Machine-learning estimates, not calculations

compound & symmetry & system & theory & E$_{bind}$ (positive means attraction) for $\mathrm{Re_{Hf}}$[2+] + $\mathrm{Va_{O}}$[2+] → ($\mathrm{Re_{Hf}}$–$\mathrm{Va_{O}}$)[4+] [eV] \\
\hline
monoclinic hafnium oxide & P2$_1$/c & rhenium–vacancy defect pair ($\mathrm{Re_{Hf}}$–$\mathrm{Va_{O}}$) & surrogate HSE & -0.77 \\